Output of a DFT surrogate (not first-principles results)

## Ga5Au2Ca (space group #71)
ML-DFT (r2SCAN) results
visible light transmission (VLT) through a 10 nm film: 14 %

## Cu6Zn3MgCa7Sb8 (space group #123)
ML-DFT (r2SCAN) results
visible light transmission (VLT) through a 10 nm film: 26 %

## NiAu2V2 (space group #127)
ML-DFT (r2SCAN) results
visible light transmission (VLT) through a 10 nm film: 16 %

## La5Co2Cu (space group I4/mcm)
ML-DFT (r2SCAN) results
visible light transmission (VLT) through a 10 nm film: 21 %

## LaRh6As4 (space group I4)
ML-DFT (r2SCAN) results
visible light transmission (VLT) through a 10 nm film: 21 %

## IrAg6As (space group #200)
ML-DFT (r2SCAN) results
visible light transmission (VLT) through a 10 nm film: 24 %

## Al6AuPt5 (space group #65)
ML-DFT (r2SCAN) results
visible light transmission (VLT) through a 10 nm film: 42 %

## Co2LaTe3 (space group #11)
ML-DFT (r2SCAN) results
visible light transmission (VLT) through a 10 nm film: 39 %

## Ti5Ru4Mn (space group P4/mmm)
ML-DFT (r2SCAN) results
visible light transmission (VLT) through a 10 nm film: 11 %

## RhTeZn2 (space group Fm-3m)
ML-DFT (r2SCAN) results
visible light transmission (VLT) through a 10 nm film: 33 %

## LaMnAl4Ge2 (space group R-3m)
ML-DFT (r2SCAN) results
visible light transmission (VLT) through a 10 nm film: 21 %

## SnPdRhSc (space group #216)
ML-DFT (r2SCAN) results
visible light transmission (VLT) through a 10 nm film: 38 %

## AcAs (space group #221)
ML-DFT (r2SCAN) results
visible light transmission (VLT) through a 10 nm film: 37 %

## MoLaC (space group #131)
ML-DFT (r2SCAN) results
visible light transmission (VLT) through a 10 nm film: 28 %

## Pd2SnCu2 (space group R-3m)
ML-r²SCAN+rVV10 results
visible light transmission (VLT) through a 10 nm film: 43 %

## PbRh2La2 (space group #127)
ML-DFT (r2SCAN) results
visible light transmission (VLT) through a 10 nm film: 21 %